Rough figures, taken from calculations and perturbed at random.

Our approximate r²SCAN estimate of the solute segregation energy ΔE_seg referenced to a bulk-like site in Si for interstitial Li at the Ge/Si(110) interface (2D concentration of 0.8×10¹⁴ atoms per cm²) is about -0.10 eV.
If you need the electron barrier height shift for S for Si in plane 2 (site 1, with 3 Ge and 1 Si as neighbours) at a contact of amorphous Ti0.50(Si,Ge)0.50 on Si0.5Ge0.5, sample 10, approximate HSE06 (VASP, unrelaxed) gives -0.3 eV.
Modelling S in place of As or P at the interface of In0.5Ga0.5As on InP(001) (0.72×10¹⁴ per cm²) with approximate r²SCAN, one finds that the E(solute at interface) − E(solute in bulk InP) is -0.07 eV.
The approximate HSE result for the E_CBM - E(-4/-2) of a pair made of a C atom occupying a Si lattice site and a Ge atom occupying a Si lattice site in beta-Si3N4 (remark: the host may rearrange around C_Si–Ge_Si(-4); some electrons of C_Si–Ge_Si(-4) may be the host's own; C_Si–Ge_Si(-4) may not be converged) is 0.46 eV.
System: a pair made of a C atom occupying an O lattice site and a C atom occupying an O lattice site in ordered Hf0.5Zr0.5O2 (No. 7, ordered alloy) (remark: a level of C_O–C_O may be missing); functional: approximate HSE; E_b (positive means attraction) for neutral pair from neutral constituents: 4.32 eV.
For the VBO (bottom layer − the top layer) of a vertical PbI2/WSeTe heterostructure of monolayers (remark: this method failed a lab check: barrier for holes), approximate r2SCAN+rVV10 with HSE06 band edges yields about 2.1 eV.
